Estimated by a model fitted to DFT

P63/mmc Ta4AlC3(0001) on Pm-3m ZrRh3(111) / ML-r2SCAN+rVV10 / work of separation W<sub>sep</sub> 5.2 J m⁻²
P6<sub>3</sub>/m Ti<sub>3</sub>Se<sub>4</sub>(11-20) on C2/m Nb<sub>2</sub>Se(001) / ML-r2SCAN+rVV10 / work of separation W<sub>sep</sub> 0.44 J m⁻²
R-3m antimony telluride (0001) on Pnma Cd<sub>2</sub>GeAs<sub>4</sub>(100) / ML-r2SCAN+rVV10 / work of separation W<sub>sep</sub> 0.38 J m⁻²
Cmcm BaPd(010) on Cmcm CaPtO<sub>3</sub>(001) / ML-r2SCAN+rVV10 (remark: this method failed a lab check: work of separation) / work of separation W<sub>sep</sub> 2.11 J m⁻²
Fd-3m LaPt2(111) on Fm-3m Li2Se(111) / ML-r2SCAN+rVV10 (remark: this method failed a lab check: work of separation) / work of separation W<sub>sep</sub> 1.08 J m⁻²
R-3m boron(01-12) on P4<sub>2</sub>/mnm magnesium bismuthate (100) / ML-r2SCAN+rVV10 / work of separation W<sub>sep</sub> 5.06 J m⁻²
Fm-3m NbN(100) on P21/c ZnAs2(010) / ML-r2SCAN+rVV10 (remark: this method failed a lab check: work of separation) / work of separation W<sub>sep</sub> 0.69 J m⁻²
cerium(111) deposited on Sc-terminated scandium diboride (0001) / ML-r2SCAN+rVV10 (remark: this method has passed no lab check, and failed one on pairs that react) / work of separation W<sub>sep</sub> 2.23 J m⁻²
P4/nmm zirconium silicon selenide (001) on Pm-3m ScPt(110) / ML-r2SCAN+rVV10 / work of separation W<sub>sep</sub> 1.13 J m⁻²
Pn-3m SiC2N4(100) on Fm-3m PbS(100) / ML-r2SCAN+rVV10 / work of separation W<sub>sep</sub> 0.52 J m⁻²
Pnnm nickel diantimonide (101) on F-43m gallium phosphide (110) / ML-r2SCAN+rVV10 (remark: this method failed a lab check: work of separation) / work of separation W<sub>sep</sub> 0.88 J m⁻²
I4/m Ti<sub>5</sub>Se<sub>4</sub>(110) on C2/m tantalum diarsenide (20-1) / ML-r2SCAN+rVV10 / work of separation W<sub>sep</sub> 1.68 J m⁻²
R-3m MgAl2Se4(0001) on P63/m Si3N4(0001) / ML-r2SCAN+rVV10 / work of separation W<sub>sep</sub> 0.44 J m⁻²
Pm-3m YbHg(100) on Pbcn MgTe2O5(001) / ML-r2SCAN+rVV10 (remark: this method failed a lab check: work of separation) / work of separation W<sub>sep</sub> 3.37 J m⁻²
Fm-3m zirconium dodecaboride (100) on Pm-3m thallium chloride (100) / ML-r2SCAN+rVV10 (remark: this method failed a lab check: work of separation) / work of separation W<sub>sep</sub> 0.56 J m⁻²
Pnma IrGe(001) on Fm-3m yttrium antimonide (100) / ML-r2SCAN+rVV10 / work of separation W<sub>sep</sub> 1.6 J m⁻²
Fm-3m lithium oxide (111) on Cccm SrGa<sub>2</sub>Te<sub>4</sub>(010) / ML-r2SCAN+rVV10 / work of separation W<sub>sep</sub> 0.39 J m⁻²
P6<sub>3</sub>mc cadmium selenide (10-10) on Fm-3m strontium sulfide (100) / ML-r2SCAN+rVV10 / work of separation W<sub>sep</sub> 0.46 J m⁻²
Fm-3m copper(100) on Pm-3m potassium zinc fluoride (100) / ML-r2SCAN+rVV10 (remark: this method failed a lab check: work of separation) / work of separation W<sub>sep</sub> 0.94 J m⁻²
Pnma Pd<sub>3</sub>B(001) on Fm-3m sodium oxide (110) / ML-r2SCAN+rVV10 (remark: this method failed a lab check: work of separation) / work of separation W<sub>sep</sub> 1.96 J m⁻²
I4/mmm indium(101) on Fd-3m NdMg<sub>2</sub>(111) / ML-r2SCAN+rVV10 / work of separation W<sub>sep</sub> 1.89 J m⁻²
P6<sub>3</sub>/mmc AlTi<sub>4</sub>N<sub>3</sub>(0001) on 6H silicon carbide (10-10) / ML-r2SCAN+rVV10 (remark: this method failed a lab check: work of separation) / work of separation W<sub>sep</sub> 5.46 J m⁻²
P6<sub>3</sub>/mmc osmium(0001) on P4/mmm iron palladium (101) / ML-r2SCAN+rVV10 / work of separation W<sub>sep</sub> 4.92 J m⁻²
I4/mcm Zr<sub>2</sub>Ni(101) on I-4 zinc thiogallate (100) / ML-r2SCAN+rVV10 (remark: this method failed a lab check: work of separation) / work of separation W<sub>sep</sub> 2.37 J m⁻²